Rough figures, taken from calculations and perturbed at random

[approximate HSE06] monoclinic ZrO2 (space group P21/c), O vacancy beside substitutional Al on the Zr sublattice: (+2/+1) level measured from the valence band maximum = 0.78 eV
[approximate HSE06] monoclinic HfO2, Ta in place of one Hf atom beside a C atom occupying an O site: location of ε(-1/-2) above the valence band edge = 5.76 eV
[approximate HSE06] wurtzite AlN (space group P63mc), O on N's site next to a vacancy of N (remark: O_N–v_N(+4) may not be converged): ε(+4/+2) above the valence band maximum = 0.61 eV
[approximate HSE06] wurtzite GaN (space group P63mc), single C atom replacing N as a nearest neighbour of As occupying one N site: ε(+1/0) referenced to the valence band edge = 0.46 eV
[approximate r2SCAN] GaAs, -1 state of N_i, zinc-blende: migration enthalpy (in all three dimensions) = 1.5 eV
[approximate HSE06] zinc-blende ZnS (space group F-43m), complex of Na at a Zn site and a Zn vacancy (remark: the host may rearrange around Na_Zn–v_Zn(0); Na_Zn–v_Zn can rearrange into a lower defect): binding energy in the neutral charge state = 1.55 eV
[approximate HSE06] hexagonal La2O3, N on O's site next to a vacancy of O (remark: N_O–v_O(+6) has rearranged away from the named sites; N_O–v_O(+6) may not be converged; N_O(+4) may not be converged; a level of N_O–v_O may be missing): defect-pair binding energy for N_O(+4) + v_O(+2) → N_O–v_O(+6) = -0.55 eV
[approximate HSE06] alpha-Al2O3 (space group R-3c), single O vacancy and the O monovacancy side by side: neutral-state association energy = -0.05 eV
[approximate HSE06] quartz-type GeO2, Hf atom occupying a Ge site next to Hf in place of one Ge atom: binding energy of the +1 complex = 0.33 eV
[approximate r2SCAN] SiC, +1 state of the Cu interstitial, 3C: migration barrier (in all three dimensions) = 1.54 eV
[approximate r2SCAN] InP (space group F-43m), F in interstitial configuration [-1], zinc-blende: diffusion barrier (in all three dimensions) = 1.22 eV
[approximate HSE06] wurtzite ZnO, N_O-S_O complex (remark: N_O–S_O can rearrange into a lower defect): ε(0/-1) measured down from the conduction band edge = 1.05 eV
[approximate HSE06] ZrSiO4 (space group I41/amd), F at an O site next to a Zr vacancy (remark: v_Zr(-4) may not be converged): binding energy evaluated at mid-gap = 2.45 eV
[approximate HSE06] Hf0.5Zr0.5O2 in hafnia's polar orthorhombic form, with Hf and Zr in alternate (001) planes, Al on Zr's site next to Ti on Hf's site: thermodynamic -2/-3 level above the valence band = 5.3 eV
[approximate HSE06] α-quartz SiO2, nearest-neighbor pair of F on the O site and C replacing an O atom (remark: C_O–F_O(0) has rearranged away from the named sites): pair binding energy (C_O(-1) + F_O(+1) → C_O–F_O(0)) = 4.12 eV
[approximate HSE06] 2H-MoS2, Cl on S's site next to P on S's site: binding energy (Fermi level at the conduction band's bottom) = 0 eV
[approximate r2SCAN] TiSi2 (space group Fddd), Nb_Ti + V_Ti complex, C54: migration barrier (in all three dimensions) = 5.36 eV
[approximate HSE06] C (space group Fd-3m), beryllium on the carbon site paired with tin replacing a carbon atom: neutral binding energy = 5.42 eV
[approximate HSE06] rock-salt MgO, Ga at a Mg site: thermodynamic +1/-1 level above the valence band = 5.46 eV
[approximate HSE06] diamond cubic Si (space group Fd-3m), interstitial oxygen paired with interstitial oxygen: binding energy, neutral complex from neutral partners = 0.44 eV
[approximate HSE06] bulk hexagonal BN, C on B's site next to C on B's site: defect-pair binding energy for C_B(0) + C_B(+1) → C_B–C_B(+1) = 0.2 eV
[approximate HSE06] β-Si3N4, C at a site normally held by Si paired with B on the Si sublattice at nearest-neighbour distance: 0/-1 ionization level above the VBM = 1.69 eV